# Properties predicted by machine learning for real and hypothetical materials (not simulated directly)

- Ca2Sc3Nb7O24 (Fdd2), neutral Sc vacancy, Sc-rich: ML-r²SCAN variation of the total magnetic moment 1.01 μB
- monoclinic YBi7V24O72 (#5), neutral oxygen-site vacancy, at the O-rich extreme: ML-r²SCAN variation of the total magnetic moment 1.48 μB
- CdTa2O6 (P42/mnm), neutral Cd vacancy, Cd-rich: ML-r²SCAN variation of the total magnetic moment 0.01 μB
- trigonal TlCr(SO4)2 (#147), neutral sulfur-site vacancy, at the S-rich extreme: ML-r2SCAN+U variation of the total magnetic moment -1.66 μB
- tetragonal Pd21Rh8 (#88), neutral palladium-site vacancy, at the Pd-rich extreme: ML-r²SCAN variation of the total magnetic moment -0.53 μB
- monoclinic Ni2Co8Mg (#12), neutral magnesium-site vacancy, at the Mg-rich extreme: ML-r²SCAN variation of the total magnetic moment 1.77 μB
- monoclinic La2ZnSi (#11), neutral silicon-site vacancy, at the Si-rich extreme: ML-r²SCAN variation of the total magnetic moment 0.30 μB
- monoclinic Zn3Pb2O8 (#15), neutral zinc-site vacancy, at the Zn-rich extreme: ML-r²SCAN variation of the total magnetic moment 0.19 μB
- rhombohedral YZnAsO (#166), neutral zinc-site vacancy, at the Zn-rich extreme: ML-r²SCAN variation of the total magnetic moment 0.00 μB
- AuGe2 (Pnnm), neutral Au vacancy, Au-rich: ML-r²SCAN variation of the total magnetic moment 0.00 μB
- Zn5O4S (R3m), neutral S vacancy, S-rich: ML-r²SCAN variation of the total magnetic moment -0.01 μB
- cubic IrGa (#221), neutral gallium-site vacancy, at the Ga-rich extreme: ML-r²SCAN variation of the total magnetic moment -0.02 μB
- triclinic SrMo13O18 (#1), neutral oxygen-site vacancy, at the O-rich extreme: ML-r2SCAN+U variation of the total magnetic moment 0.00 μB
- cubic LaFe4Bi12 (#204), neutral iron-site vacancy, at the Fe-rich extreme: ML-r²SCAN variation of the total magnetic moment 2.43 μB
- triclinic ordered Si0.25Ge0.75O2 (#2), neutral oxygen-site vacancy, at the O-rich extreme: ML-r²SCAN variation of the total magnetic moment 0.00 μB
- monoclinic Al4(P2Se6)3 (#5), neutral selenium-site vacancy, at the Se-rich extreme: ML-r2SCAN+rVV10 variation of the total magnetic moment 0.00 μB